Learned estimates of DFT results for real and hypothetical materials (not calculations):

ML-r2SCAN+rVV10 predicts that MgBF5 (C2/c, monoclinic) has an enthalpy of formation of -3.4 eV atom⁻¹.
ML-r2SCAN+rVV10 predicts that the aluminum telluride Al3Te4 (R-3m, rhombohedral) has an enthalpy of formation of -0.4 eV atom⁻¹.
ML-r2SCAN predicts that the hafnium aluminum silicide Hf9AlSi4 (I4/mcm, tetragonal) has an enthalpy of formation of -0.7 eV atom⁻¹.
ML-LDA predicts that Ti8Mn3Si6Mo16 (P63/mmc, hexagonal) has an enthalpy of formation of -0.4 eV atom⁻¹.
ML-r2SCAN gives Zr3Al7Ni12AgSb3Au5 (I4mm) an enthalpy of formation of -0.5 eV atom⁻¹.
ML-r2SCAN+rVV10 gives C11H11ClN5O7Nb (P-1) an enthalpy of formation of -0.5 eV atom⁻¹.
ML-r2SCAN gives the chromium iridium carbide Cr6IrC3 (P-3m1, trigonal) an enthalpy of formation of 0.0 eV atom⁻¹.
ML-r2SCAN+U predicts that the actinium magnesium chromium oxide AcMgCrO5 (P21/c, monoclinic) has an enthalpy of formation of -2.8 eV atom⁻¹.